Surrogate-model predictions

formula, theory, remark, work of separation [J/m²]
Fd-3m YPt2(111) on Pm-3n V3Si(100), estimated r2SCAN+rVV10, -, 4
tetragonal Sn(100)/orthorhombic Mg2SiO4(100), estimated r2SCAN+rVV10, this method failed a lab check: work of separation, 0.5
Fm-3m LaBi(100) on Fm-3m CoSi2(111), estimated r2SCAN+rVV10, -, 1.6
rhombohedral Ni3C(01-12)/trigonal Ti6O(10-10), estimated r2SCAN+rVV10, -, 5.7
pyrite-type PdAs2(100)/orthorhombic Cr3C2(001), estimated r2SCAN+rVV10, -, 3
P63/mcm Hf5Al3N(10-10) on Fm-3m Co2MnGa(110), estimated r2SCAN+rVV10, -, 3.9
tetragonal TaAs(001)/cubic NaF(100), estimated r2SCAN+rVV10, this method failed a lab check: work of separation, 0.5
hexagonal LaGa2(0001)/high-temperature hexagonal BaAl2O4(0001), estimated r2SCAN+rVV10, this method failed a lab check: work of separation, 1.5
TiSi2(010) (Cmcm)/tetragonal WB(001), estimated r2SCAN+rVV10, -, 4.2
P63/mmc Ti(0001) on Pnma BaCO3(100), estimated r2SCAN+rVV10, this method failed a lab check: work of separation, 1.4
Fm-3m Ir(111) on P-6m2 LiPd(10-11), estimated r2SCAN+rVV10, -, 3.6
cubic ScSb(100)/cubic MgSe(100), estimated r2SCAN+rVV10, this method failed a lab check: work of separation, 0.4
cubic Si(100)/tetragonal Bi2OS2(001), estimated r2SCAN+rVV10, -, 1.2
Pnma PtGe(011) on Cmcm YGe(111), estimated r2SCAN+rVV10, -, 1.9
hexagonal NbB2(10-11)/oP10-CrB4(100), estimated r2SCAN+rVV10, -, 4
Sc(0001)–NbB(010) (CrB type) interface, estimated r2SCAN+rVV10, "this method has passed no lab check, and failed one on pairs that react", 3.9
Ibam V6Si5(110) on R-3 ZnGeO3(0001), estimated r2SCAN+rVV10, this method failed a lab check: work of separation, 1.3
tetragonal CoGa3(100)/cubic MgPd(100), estimated r2SCAN+rVV10, -, 3.4
tetragonal YB4(100)/cubic Cs2PtCl6(110), estimated r2SCAN+rVV10, this method failed a lab check: work of separation, 1.2
orthorhombic NiGe(001)/orthorhombic BaZnF4(010), estimated r2SCAN+rVV10, this method failed a lab check: work of separation, 0.4
cubic SrS(100)/chalcopyrite MgGeAs2(110), estimated r2SCAN+rVV10, -, 0.5
hexagonal Cd(10-10)/face-centered cubic Au(110), estimated r2SCAN+rVV10, -, 2.2
Im-3m K(111) on I4/mcm CuAl2(211), estimated r2SCAN+rVV10, -, 1
cubic ZnAl2O4(111)/hexagonal perovskite Ba5Ta4O15(0001), estimated r2SCAN+rVV10, -, 2.3